Machine-learning estimates, not calculations

{"compound": "Pm-3m PrCd(100) on P-6m2 NbN(10-10)", "method": "ML-estimated r2SCAN+rVV10", "work of separation W_sep [J m⁻²]": 2.7}
{"compound": "P-3m1 Li2CeN2(0001) on C2221 Y3TaO7(110)", "method": "ML-estimated r2SCAN+rVV10", "work of separation W_sep [J m⁻²]": 1.2}
{"compound": "hexagonal NbB2(0001) on an orthorhombic Al4CO4(110) substrate", "method": "ML-estimated r2SCAN+rVV10", "remark": "this method failed a lab check: work of separation", "work of separation W_sep [J m⁻²]": 1.5}
{"compound": "I-42d CuBSe2(103) on Pbcm PbO(100)", "method": "ML-estimated r2SCAN+rVV10", "work of separation W_sep [J m⁻²]": 0.3}
{"compound": "cubic FeCo(110) on a tetragonal YSi2(103) substrate", "method": "ML-estimated r2SCAN+rVV10", "work of separation W_sep [J m⁻²]": 3.2}
{"compound": "cubic CdS(100) on a cubic CoO(100) substrate", "method": "ML-estimated r2SCAN+rVV10", "work of separation W_sep [J m⁻²]": 1}
{"compound": "Pnma Ni3B(010) on Fm-3m Rh(100)", "method": "ML-estimated r2SCAN+rVV10", "work of separation W_sep [J m⁻²]": 5}
{"compound": "monoclinic Ir4Si5(001) on a tetragonal TaAs(101) substrate", "method": "ML-estimated r2SCAN+rVV10", "work of separation W_sep [J m⁻²]": 3.5}